Surrogate-model predictions

Formula & Space group & Case & Method & Result \\
\hline
zinc-blende CdTe & F-43m & nearest-neighbor pair of a H atom at an interstitial site and Zn replacing a Cd atom & estimated HSE06 & binding energy (positive if they attract) (Zn_Cd(0) + H_i(-1) → Zn_Cd–H_i(-1)) 0.12 eV \\
anatase TiO2 & I41/amd & substitutional Mg on the Ti site as a nearest neighbour of substitutional La on the Ti site & surrogate HSE06 & fixed-charge binding energy for La_Ti(-1) + Mg_Ti(-2) → La_Ti–Mg_Ti(-3) -0.13 eV \\
hexagonal La2O3 & - & nearest-neighbor pair of N in place of one O atom and Cu in place of one La atom & ML-predicted HSE06 & binding energy of the complex formed via Cu_La(0) + N_O(+5) → Cu_La–N_O(+5) 2.42 eV \\
alpha-quartz SiO2 & P3221 & magnesium atom occupying a silicon site paired with a Cu_i interstitial & surrogate HSE06 & binding energy in the neutral charge state 7.02 eV \\
rutile SnO2 & - & Al_Sn substitutional defect immediately neighbouring a single P atom replacing Sn & ML-estimated HSE06 & binding energy with pair and constituents neutral 2.64 eV \\
monoclinic ZrO2 & - & Ba on Zr's site next to F on O's site & estimated HSE06 & binding energy of the pair in charge state -1 0.9 eV \\
θ-Al2O3 & C2/m & complex of Mn replacing an Al atom and an extra, interstitial K atom & surrogate HSE06 & pair binding energy (Mn_Al(0) + K_i(+1) → Mn_Al–K_i(+1)) 0.23 eV \\
wurtzite AlN & - & Mn on Al's site next to Mn on Al's site & ML-HSE06 & binding energy (attraction positive) for Mn_Al(-1) + Mn_Al(-1) → Mn_Al–Mn_Al(-2) -0.32 eV \\
silicon & - & Ni interstitial next to the vanadium interstitial & ML-predicted HSE06 & binding energy (Fermi level at the conduction band minimum, positive = bound) 0.42 eV \\
ferroelectric orthorhombic HfO2 & - & complex of tellurium in place of one oxygen atom and interstitial sodium & estimated HSE06 & binding energy (positive if they attract) (Te_O(+6) + Na_i(+1) → Te_O–Na_i(+7)) -0.81 eV \\
wurtzite ZnO & P63mc & Fe_Zn-F_i pair & ML-estimated HSE06 & fixed-charge binding energy for Fe_Zn(+1) + F_i(0) → Fe_Zn–F_i(+1) 0.72 eV \\
Si2N2O & Cmc21 & substitutional aluminum on the silicon sublattice next to tantalum substituting for silicon & ML-HSE06 & charge-neutral pair binding energy 4.43 eV \\
wurtzite BeO & P63mc & C_O-Y_Be pair & estimated HSE06 & energy gain upon C_O(-2) + Y_Be(+1) → C_O–Y_Be(-1) 2.57 eV \\
3C-SiC & F-43m & Bi on Si's site next to a vacancy of C & ML-estimated HSE06 & binding energy when E_F lies at mid-gap 0.75 eV \\
bixbyite In2O3 & - & N occupying one O site and B at a site normally held by In on neighbouring sites & ML-predicted HSE06 & binding energy (positive if they attract) (B_In(+1) + N_O(+4) → B_In–N_O(+5)) 1.86 eV \\
diamond (C) & - & Li at a site normally held by C and a single Be atom replacing C side by side & surrogate HSE06 & binding energy for E_F pinned at the valence band's top 5.56 eV \\
β-Ga2O3 & - & V_O defect next to the B_Ga substitutional defect & ML-estimated HSE06 & binding energy with the Fermi level at the conduction band's bottom 0.08 eV \\
2H-MoS2 & P63/mmc & Cl atom at an interstitial site beside Ti in place of one Mo atom & estimated HSE06 & fixed-charge binding energy (q = -1) 1.53 eV \\
hexagonal BN & - & one Sc atom in place of a host B atom and O substituting for N on neighbouring sites & ML-estimated HSE06 & charge-neutral pair binding energy 2.94 eV \\
wurtzite GaN & P63mc & Mg at a Ga site beside substitutional Ba on the Ga sublattice & ML-predicted HSE06 & energy released by the reaction Ba_Ga(-1) + Mg_Ga(-1) → Ba_Ga–Mg_Ga(-2) -0.35 eV \\
diamond-cubic Ge & Fd-3m & S occupying one Ge site next to Ag at a site normally held by Ge & surrogate HSE06 & binding energy for Ag_Ge(-1) + S_Ge(+1) → Ag_Ge–S_Ge(0) 1.83 eV \\
zinc-blende ZnS & - & Sn occupying one Zn site as a nearest neighbour of substitutional Sn on the Zn site & ML-predicted HSE06 & binding energy (positive if they attract) (between neutral defects) 0.46 eV \\
HfZrO4 & Pc & interstitial Mn next to interstitial Na, an ordered alloy & ML-HSE06 & equilibrium binding energy at mid-gap 0.02 eV \\
hafnon (HfSiO4) & - & Al replacing a Si atom next to Ge at a Si site & surrogate HSE06 & binding energy (positive if they attract) (Al_Si(0) + Ge_Si(0) → Al_Si–Ge_Si(0)) 0.07 eV \\
InGaZnO4 & P2/m & Ca_Ga-O_i complex, an ordered alloy & ML-estimated HSE06 & binding energy for all-neutral constituents 1.14 eV \\
ZB GaAs & - & Cl on As's site next to a vacancy of As & estimated HSE06 & complex binding energy with E_F at mid-gap 0.93 eV \\
rutile GeO2 & - & complex of an As_Ge substitution and an iron interstitial & ML-HSE06 & pair binding energy (As_Ge(+1) + Fe_i(+3) → As_Ge–Fe_i(+4)) -1.17 eV \\
bixbyite Y2O3 & - & substitutional Ge on the Y site paired with the Fe_Y substitutional defect at nearest-neighbour distance & ML-predicted HSE06 & energy lowering upon pairing, Fe_Y(-1) + Ge_Y(-3) → Fe_Y–Ge_Y(-4) -0.21 eV \\
β-Si3N4 & - & P occupying one Si site immediately neighbouring Ga substituting for N & ML-estimated HSE06 & binding energy (positive if they attract) (Ga_N(-2) + P_Si(-1) → Ga_N–P_Si(-3)) 2.01 eV \\